According to ML-DFT-r2SCAN, a pair of Mn_Cu and Cu_Mn antisite defects in Sr<sub>4</sub>CuMn<sub>2</sub>O<sub>9</sub> (P1, triclinic) (charge: 0) has a total energy change on exchanging the positions of two nearby atoms of 0.97 eV. According to ML-r²SCAN+rVV10, a pair of Ba_Ca and Ca_Ba antisite defects in ordered Ba<sub>0.5</sub>Ca<sub>2.5</sub>As<sub>2</sub> (C2/m, monoclinic) (charge: 0) has a total energy change on exchanging the positions of two nearby atoms of 0.52 eV. According to ML-DFT-r2SCAN, Al and In on each other's sites in Al9In5Ga6P20 (P-1) (charge: 0) has a total energy change on exchanging the positions of two nearby atoms of -0.14 eV. According to ML-DFT-r2SCAN, Re and W on each other's sites in WRe8Ir (Amm2) (charge: 0) has a total energy change on exchanging the positions of two nearby atoms of -0.16 eV. At the ML-DFT-r2SCAN level, a pair of Co_Zn and Zn_Co antisite defects in Ca<sub>4</sub>YZn<sub>6</sub>In<sub>6</sub>Co<sub>6</sub> (P1, triclinic) (charge: 0) shows a total energy change on exchanging the positions of two nearby atoms of -0.04 eV. According to ML-DFT-r2SCAN, a pair of Ca_Rb and Rb_Ca antisite defects in Rb<sub>2</sub>CaO<sub>2</sub> (Pbcn, orthorhombic) (charge: 0) has a total energy change on exchanging the positions of two nearby atoms of 1.05 eV. At the ML-DFT-r2SCAN level, a pair of As_Te and Te_As antisite defects in B<sub>2</sub>Te<sub>4</sub>AsP (I-42d, tetragonal) (charge: 0) shows a total energy change on exchanging the positions of two nearby atoms of 0.77 eV. At the ML-DFT-r2SCAN level, a pair of As_Cu and Cu_As antisite defects in Cu<sub>3</sub>AsTe<sub>4</sub> (P4/mmm, tetragonal) (charge: 0) shows a total energy change on exchanging the positions of two nearby atoms of 0.59 eV. According to ML-r²SCAN+rVV10, a pair of B_Tl and Tl_B antisite defects in Tl<sub>3</sub>BSe<sub>3</sub> (P2<sub>1</sub>/m, monoclinic) (charge: 0) has a total energy change on exchanging the positions of two nearby atoms of 3.23 eV. According to ML-r²SCAN+U, a pair of La_Mn and Mn_La antisite defects in La<sub>3</sub>Mn<sub>2</sub>Pa<sub>3</sub>O<sub>14</sub> (R-3m, rhombohedral) (charge: 0) has a total energy change on exchanging the positions of two nearby atoms of 0.63 eV. According to ML-DFT-r2SCAN, the Ge–V exchange defect in V<sub>6</sub>SnGe<sub>3</sub>Te<sub>2</sub> (Pmmm, orthorhombic) (charge: 0) has a total energy change on exchanging the positions of two nearby atoms of 2.31 eV. According to ML-DFT-r2SCAN, a pair of Mn_Ge and Ge_Mn antisite defects in MgMn<sub>2</sub>AlGe<sub>2</sub> (P4mm, tetragonal) (charge: 0) has a total energy change on exchanging the positions of two nearby atoms of 1.85 eV. According to ML-DFT-r2SCAN, a pair of Ge_Sr and Sr_Ge antisite defects in Ge<sub>3</sub>Sr (Pmmn, orthorhombic) (charge: 0) has a total energy change on exchanging the positions of two nearby atoms of 2.63 eV. At the ML-r²SCAN+rVV10 level, a pair of Ge_Sb and Sb_Ge antisite defects in GeSb<sub>2</sub>S<sub>4</sub> (P2<sub>1</sub>/c, monoclinic) (charge: 0) shows a total energy change on exchanging the positions of two nearby atoms of 0.78 eV. According to ML-DFT-r2SCAN, Rb/U site exchange in UPt3Rb2S6 (Cmm2, orthorhombic) (charge: 0) has a total energy change on exchanging the positions of two nearby atoms of 2.62 eV. According to ML-DFT-r2SCAN, a pair of Al_B and B_Al antisite defects in Ag<sub>2</sub>AlBTe<sub>4</sub> (I-4, tetragonal) (charge: 0) has a total energy change on exchanging the positions of two nearby atoms of 0.12 eV. At the ML-DFT-r2SCAN level, a pair of Ni_Mn and Mn_Ni antisite defects in NiMnP (P-62m, hexagonal) (charge: 0) shows a total energy change on exchanging the positions of two nearby atoms of 0.95 eV. At the ML-DFT-r2SCAN level, Ni and Pd on each other's sites in NiPd (Fd-3m) (charge: 0) shows a total energy change on exchanging the positions of two nearby atoms of 0.20 eV. According to ML-r²SCAN+U, Bi and Ni on each other's sites in BiNi2AlO6 (Pna21) (charge: 0) has a total energy change on exchanging the positions of two nearby atoms of 2.04 eV. At the ML-r²SCAN+U level, a pair of P_Sc and Sc_P antisite defects in ScVO(PO<sub>4</sub>) (C2/c, monoclinic) (charge: 0) shows a total energy change on exchanging the positions of two nearby atoms of 4.50 eV. At the ML-DFT-r2SCAN level, a pair of Al_Pd and Pd_Al antisite defects in Sc<sub>8</sub>PdAl<sub>2</sub> (C2/m, monoclinic) (charge: 0) shows a total energy change on exchanging the positions of two nearby atoms of 0.26 eV. According to ML-r²SCAN+U, a pair of Sr_Bi and Bi_Sr antisite defects in SrBiCo<sub>2</sub>O<sub>6</sub> (P4/mmm, tetragonal) (charge: 0) has a total energy change on exchanging the positions of two nearby atoms of 0.85 eV. According to ML-DFT-r2SCAN, Ga and Cu on each other's sites in Ca2Ga3Cu3 (C2/m) (charge: 0) has a total energy change on exchanging the positions of two nearby atoms of 0.32 eV. According to ML-DFT-r2SCAN, As and Sb on each other's sites in Y4Sb3As (Cmmm) (charge: 0) has a total energy change on exchanging the positions of two nearby atoms of -0.02 eV. At the ML-DFT-r2SCAN level, the Pt–V exchange defect in V<sub>2</sub>PdPt (P4/mmm, tetragonal) (charge: 0) shows a total energy change on exchanging the positions of two nearby atoms of 0.98 eV. According to ML-DFT-r2SCAN, a pair of Bi_Rb and Rb_Bi antisite defects in Rb<sub>4</sub>Bi<sub>2</sub>O<sub>5</sub> (Cm, monoclinic) (charge: 0) has a total energy change on exchanging the positions of two nearby atoms of 1.46 eV. At the ML-DFT-r2SCAN level, a pair of Zn_Rh and Rh_Zn antisite defects in La<sub>3</sub>RhZn<sub>5</sub> (P-62m, hexagonal) (charge: 0) shows a total energy change on exchanging the positions of two nearby atoms of 0.33 eV. At the ML-DFT-r2SCAN level, a pair of Ba_Se and Se_Ba antisite defects in BaSeO<sub>3</sub> (barium selenite) (P-1, triclinic) (charge: 0) shows a total energy change on exchanging the positions of two nearby atoms of 4.20 eV. According to ML-r²SCAN+rVV10, O and Se on each other's sites in Y2OSe2 (I213) (charge: 0) has a total energy change on exchanging the positions of two nearby atoms of 2.81 eV. At the ML-DFT-r2SCAN level, Ba and Ge on each other's sites in GeBaPd (P-62m) (charge: 0) shows a total energy change on exchanging the positions of two nearby atoms of 2.59 eV. According to ML-r²SCAN+rVV10, As and Sc on each other's sites in Sc5AsS6 (P-1) (charge: 0) has a total energy change on exchanging the positions of two nearby atoms of 4.46 eV. At the ML-r²SCAN+U level, a pair of Mn_Sb and Sb_Mn antisite defects in Mn<sub>3</sub>ZnSb<sub>2</sub>O<sub>8</sub> (Fmm2, orthorhombic) (charge: 0) shows a total energy change on exchanging the positions of two nearby atoms of 1.02 eV.